# Properties predicted by machine learning for possibly hypothetical materials

[ML-r2SCAN + spin-orbit coupling] C13H14Bi4O4 (P-1): spin-orbit-induced spin splitting in the conduction band = 0.0 meV
[ML-r2SCAN + spin-orbit coupling] Pd3NF3 (Pm-3m): spin-orbit-induced spin splitting in the conduction band = 0.0 meV
[ML-r2SCAN + spin-orbit coupling] FrKH3Se (Amm2): spin-orbit-induced spin splitting in the conduction band = 0.1 meV
[ML-r2SCAN + spin-orbit coupling] Rb2SeCl6 (Cc): spin-orbit-induced spin splitting in the conduction band = 3.4 meV